## Mg0.125Zn0.875O/AlN on In0.25Ga0.75N(10−10)
ML-HSE06 + spin-orbit coupling results
remark: this method failed a lab check
valence band discontinuity ΔE<sub>v</sub> (positive if higher in Mg<sub>0.125</sub>Zn<sub>0.875</sub>O): 0.41 eV